Estimated by a model fitted to DFT

silicon carbide (SiC) (P6_3mc, #186), indium diffusing interstitially, 4H, triply positive / estimated r²SCAN / migration barrier 2.14 eV
o-hafnium oxide (Pca2_1, #29), scandium–tantalum complex (Sc_Hf–Ta_Hf) / estimated HSE / binding energy (positive = bound) for Sc_Hf^-1 + Ta_Hf^0 -> (Sc_Hf–Ta_Hf)^-1 0.08 eV